Approximate values: calculated results with some random noise added.

In approximate DFT (r2SCAN), the migration barrier (in all three dimensions) associated with diffusion of interstitial C in rhodium metal is 1.8 eV.
Within the approximate DFT (r2SCAN) approximation, the migration barrier (in all three dimensions) for the W–vacancy pair moving on the Ti sublattice in rock salt titanium carbide (Fm-3m) (remark: The C atoms round a vacancy of Ti can bond to each other in many ways, of which a search meets only some) takes the value 6.4 eV.
Evaluating the migration barrier (in all three dimensions) for Bi migration by the vacancy mechanism in Ge (Fd-3m, diamond-cubic, on Ge's site, paired with a vacancy of Ge, charge -2, unpaired electrons: 1) (remark: At the lowest form or the saddle a carrier is only weakly bound, and spreads over much of the supercell; The program warned of excitonic_instability at the lowest form or on the highest hop, so an electronic state may not be the lowest) with approximate DFT (r2SCAN) gives about 1.72 eV.
When diffusion of interstitial Sn in aluminum nitride (4+ charge state) (remark: r2SCAN's barrier changed by -0.40 eV from the smaller supercell to the larger, so it may not be converged in the cell's size; In r2SCAN a form with the displaced host atom further from the guest, or the host further rearranged, lies up to 0.5 eV below the lowest compact form) is treated with approximate DFT (r2SCAN), the migration barrier (within the (0 0 1) plane) is about 2.70 eV.
The migration barrier (along [0 0 1]) for Ca migration by the interstitial mechanism in SiO2 (P3221, α-quartz, charge +2), according to approximate hybrid DFT (HSE06), is 0.54 eV.
The short answer is that the approximate hybrid DFT (HSE06) migration barrier (within the (0 0 1) plane) for diffusion of interstitial Zr in wurtzite beryllium oxide (P63mc, 2+ charge state) (remark: If the spin changes on the way, to 2 unpaired electrons, the barrier in r2SCAN could be as low as 1.98 eV) is 1.6 eV.
Entry for diffusion of interstitial Na in rutile tin dioxide (P42/mnm, 1+ charge state): approximate DFT (r2SCAN) migration barrier (along [0 0 1]) = 0.15 eV.
For N migration by the vacancy mechanism in SiC (F-43m, 3C, on C's site, paired with a vacancy of C, charge +2, unpaired electrons: 1), we find the approximate hybrid DFT (HSE06) migration barrier (in all three dimensions) to be about 4.72 eV.
For diffusion of interstitial Si in cuprite copper(I) oxide (Pn-3m, neutral charge state) (remark: The search reached its limit of time before it had tried every likely hop, so a lower path is likelier than usual; The lowest form's or the saddle's largest moves, in the smaller cell and then in HSE06, add up to over 0.8 Å, so HSE06's value is less sure), we find the approximate DFT (r2SCAN) migration barrier (in all three dimensions) to be about 2.39 eV.
Entry for Cl migration by the interstitial mechanism in Sc2O3 (Ia-3, bixbyite, charge -1) (remark: In r2SCAN a form with the displaced host atom further from the guest, or the host further rearranged, lies up to 0.6 eV below the lowest compact form): approximate hybrid DFT (HSE06) migration barrier (in all three dimensions) = 1.68 eV.
